Values estimated by a neural network for materials that may not exist:

- Pb16Zr12Hf3RuO48 (P1): ML-r²SCAN energy gain of the FM state over the most stable alternative spin configuration 0 meV per magnetic atom
- Pr2Ti13V2Fe9 (Cm): ML-r²SCAN (remark: 4f moments left out) energy gain of the FM state over the most stable alternative spin configuration -5 meV per magnetic atom
- Gd2LuMg2Si3O11N (I-4): ML-r²SCAN energy gain of the FM state over the most stable alternative spin configuration 0 meV per magnetic atom
- NiFe8Ga7C8O48 (C2): ML-HSE energy gain of the FM state over the most stable alternative spin configuration -25 meV per magnetic atom
- CoNiIn2 (Fm-3m): ML-r²SCAN energy gain of the FM state over the most stable alternative spin configuration 19 meV per magnetic atom
- Mn2CoGa (P4/mmm): ML-r²SCAN energy gain of the FM state over the most stable alternative spin configuration 22 meV per magnetic atom
- Gd6Mg2CdO13 (P212121): ML-r2SCAN+U+rVV10 energy gain of the FM state over the most stable alternative spin configuration -3 meV per magnetic atom
- CsFe2SnBr8 (P1): ML-r2SCAN+U+rVV10 energy gain of the FM state over the most stable alternative spin configuration -5 meV per magnetic atom